These calculated values have been blurred a little, so none is exact

When substitutional N on the O sublattice diffusing with a O vacancy carrying total charge +1 in GeO2 (rutile) is calculated with approximate r2SCAN, the migration barrier (in all three dimensions) is 2.87 eV.

We ran approximate HSE06 on Zr in interstitial configuration, q = +1 in GaP [F-43m] (zinc-blende, unpaired electrons: 3) (remark: If the spin changes on the way, to 1 unpaired electrons, the barrier in r2SCAN could be as low as 1.49 eV; If the spin changes on the way, to 1 unpaired electrons, the barrier in HSE06 could be as low as 1.59 eV) and found that its migration barrier (in all three dimensions) is 2.08 eV.

When Sn interstitial with charge 0 in zinc-blende InP is calculated with approximate r2SCAN, the long-range migration barrier (in all three dimensions) is 1.2 eV.

When O-site S with an adjacent O vacancy, q = 0 in wurtzite BeO is calculated with approximate r2SCAN (remark: At the highest saddle the closed shell isn't the lowest electronic state), the diffusion barrier (within the (0 0 1) plane) is 5.52 eV.

When nickel migration by the interstitial mechanism in YF3 [Pnma] (orthorhombic, charge +2, unpaired electrons: 2) is calculated with approximate HSE06, the diffusion barrier (along [0 1 0]) is 1.91 eV.

We ran approximate HSE06 on diffusing Ca interstitials [+2] in ZnO (wurtzite) (remark: In r2SCAN a form with the displaced host atom further from the guest, or the host further rearranged, lies up to 0.3 eV below the lowest compact form) and found that its migration energy (within the (0 0 1) plane) is 0.45 eV.

When Ag migration by the interstitial mechanism in SnO2 [P42/mnm] (rutile, charge +1) is calculated with approximate r2SCAN, the long-range migration barrier (along [0 0 1]) is 0.11 eV.

When interstitial Ag in charge state +1 in CaF2 (fluorite-type) is calculated with approximate r2SCAN (remark: r2SCAN's barrier changed by -0.33 eV from the smaller supercell to the larger, so it may not be converged in the cell's size), the migration barrier (in all three dimensions) is 2 eV.

When the Mg_Mo-V_Mo pair in bcc Mo is calculated with approximate r2SCAN, the migration barrier (in all three dimensions) is 1.64 eV.

When B-site Ca with an adjacent B vacancy in charge state -4 in zinc-blende BAs is calculated with approximate r2SCAN (remark: The guest and the vacancy have formal charges of one sign, so they may repel, and be kept together only by the definition; The r2SCAN search in 216 sites also met a path whose top is at only about 3.2 eV), the migration barrier (in all three dimensions) is 3.68 eV.

When carbon hopping via vacancies in Ge [Fd-3m] (diamond-cubic, on Ge's site, paired with a vacancy of Ge, charge 0) is calculated with approximate HSE06 (remark: The final single points moved r2SCAN's barrier by -0.16 eV, so it depends on the k-points, or on which electronic state a run finds; At the lowest form or the saddle a carrier is only weakly bound, and spreads over much of the supercell), the migration barrier (in all three dimensions) is 1.72 eV.

When Be(i)(+2) in SiGe [F-43m] (ordered zinc-blende) is calculated with approximate r2SCAN, the energy barrier for diffusion (excluding formation) (in all three dimensions) is 0.38 eV.